Estimates, from a fitted model

For each compound: ML-estimated bulk modulus [gigapascals]; ML-estimated volume per atom [Å³]; ML-estimated thermal conductivity [W/(m K)]; ML-estimated modulus of rigidity [gigapascals]; ML-estimated Young's modulus E [gigapascals]
Nb0.2Mo0.8Sb2: 117, 21.7, 4.64, 66, 163
Rb(CoSb3)4: 85, 23.5, 2.91, 49.7, 121
CaScO3: 140, 12.41, 5.5, 67, 173
CrIn2: 63, 20.0, 12.9, 29.8, 78
Mn0.22Nb0.78 (No. 229): 190, 16.69, 34.9, 54, 148
LaOs2P2: 122, 17.58, 10.5, 80, 205
PrTeGe (No. 129): 65, 26.6, 7.2, 36.2, 93
Al1.97Si6Ni3Cr0.03O18: 129, 11.24, 4.44, 68, 179